Values estimated by a neural network for materials that may not exist

* Ge2FeAu (Cm): ML-r2SCAN reflectivity for light of wavelength 550 nm 56.4 %
* BaNaHoAu2F12 (Cm): ML-r²SCAN+U formation energy per atom including spin-orbit coupling -2.76 eV atom⁻¹
* Nb4WCN4 (C2): ML-r2SCAN total density of states (TDOS) at EF 0.142 per eV per atom
* perovskite LiNiH3: ML-r2SCAN mean vibrational frequency 731 cm^-1
* C8H22Al2F2N2O8Mn2 (P-1): ML-r²SCAN+rVV10 estimated change in band gap per unit volumetric strain -0.23 eV
* SrCaSO (Immm): ML-DD-r²SCANH with spin-orbit coupling offset of the lowest direct gap above the band gap computed with DD-r²SCANH 0.020 eV
* sodium cobalt diphosphate (Na2CoP2O7) (P-42_1m): ML-r²SCAN+U DOS effective mass m*_DOS (holes) 12.1 m0
* IrAsS4 (C2/m): ML-r²SCAN+rVV10 DOS effective mass m*_DOS (holes) 2.25 m0